formula	space group	functional	phonon band centre [cm^-1]
Cu2PdSnSe4	I-4	ML-DFT (r2SCAN)	136
BaMgS2	R3m	ML-r2SCAN+rVV10	183
RbCOF3	#14	ML-DFT (r2SCAN)	424
Sr3RuO6	R-3	ML-DFT (r2SCAN)	293
La3ScO6	#2	ML-DFT (r2SCAN)	281
SrNi2SeO6	#14	ML-r2SCAN+U	366
K2BaOsO4	#119	ML-r2SCAN+rVV10	250
Hg2TcO4	#121	ML-r2SCAN+U	288
OsMgNi2F8	#12	ML-r2SCAN+U	289
ordered Hg0.2Zn0.8Se	#82	ML-DFT (r2SCAN)	142
FeZr3O8	#8	ML-r2SCAN+U	362
AgSb2TeSe3	R-3m	ML-r2SCAN+rVV10	102
LaAuGe	#109	ML-DFT (r2SCAN)	107
HfTa5C5	C2/m	ML-DFT (r2SCAN)	356
Nd2Mn3Zn4Ni2Au12	#12	ML-DFT (r2SCAN)	112
Ba2NSnP	#11	ML-r2SCAN+rVV10	170
HgP2	#98	ML-DFT (r2SCAN)	215
ZnCoAlO4	#74	ML-DFT (r2SCAN)	447
Li2V2TePdO11	#34	ML-DFT (r2SCAN)	407
Tl2Pu2O7	#227	ML-r2SCAN+U	258
PO2	#130	ML-r2SCAN+U	527
Y2GeO5	#14	ML-DFT (r2SCAN)	360
Pr2Be2ZrO7	#113	ML-DFT (r2SCAN)	406
RbSmSe2	R-3m	ML-r2SCAN+rVV10	111
Nb2CSe	#194	ML-DFT (r2SCAN)	266
K9Sr8Li3Ta4N16	P21	ML-DFT (r2SCAN)	268
RbBiP2S6	#4	ML-r2SCAN+rVV10	234
B3Mo10Pd3	#139	ML-DFT (r2SCAN)	235
KMgAlF6	#74	ML-DFT (r2SCAN)	318
Ca2YNbO6	#87	ML-DFT (r2SCAN)	320
Sr3P14	#14	ML-DFT (r2SCAN)	243
BaAu2O4	#88	ML-DFT (r2SCAN)	313